Estimates, from a fitted model

For each compound: ML-estimated forbidden gap [eV]; ML-estimated total thermal conductivity [W/(m K)]; ML-estimated static dielectric constant ε_s
NaGaS₂ 3.6 3.50 9
Ba₂Ho₆PbO₁₃ 3.6 1.48 20
orthorhombic SbTe₁.₅I₀.₅NCl₆ (space group Immm) 2.2 0.57 11
TbSr₀.₂Mn₁.₈O₅ 1.5 2.62 20
AlGa(CoTe₂)₂ 0.71 3.05 16
Pb₀.₉₄Fe₀.₀₆Se 0.30 1.28 220
KSmTe₂ 2.2 1.81 12
InBi₄S₇ 1.0 0.70 67